Estimates, from a fitted model

# ML-estimated volume modulus [GPa]; ML-estimated thermal conductivity [W/m·K]
NaCaMg2Cl7 is 27.6 1.25
NaCdCu2F7 is 58 1.72
SiPdNi4 is 200 27.5
Y2.85Er0.15TlC is 89 2.09
Ag2P2O4 is 41.2 1.28
Ag2Ca(CO3)2 is 71 1.33
Er3Bi4Br3O9 is 74 1.38
ErPrO3 is 153 2.08
YPd is 92 47.6
Cs2HgS2 is 15.7 0.63
SrI0.5Cl1.5 is 32.7 1.02
Ca4PbO6 is 108 2.53
CeCo4Sb12 is 92 2.86
CrBrSe is 19.3 3.70
GdCoO3 is 177 5.6
VNi2Te2 is 54 4.05
cubic GdPt2.9Cd0.1Si0.44 (Pm-3m) is 181 11.1
Nb2SnN is 188 22.7
cubic BaO0.98S0.02 (Fm-3m) is 74 1.96
SrBiO2F is 57 1.55
YFe8Sb12P2 is 96 2.04
LiCaFe3N4 is 109 8.3
Re0.69Os0.31 is 383 52
Ni3Sc1.96Fe0.04Si6O18 is 141 4.54
Al0.98Ga0.02As is 74 39.4
Ni0.47Mg0.53O is 169 19.0
LaPdPb is 77 4.61
Rb8TmFe2ClO7 is 38.2 0.96
ScFe4Ag3O12 is 184 3.89
PdAs is 120 19.2
ErTlAg2 is 79 27.8
LuCoSe4 is 67 2.06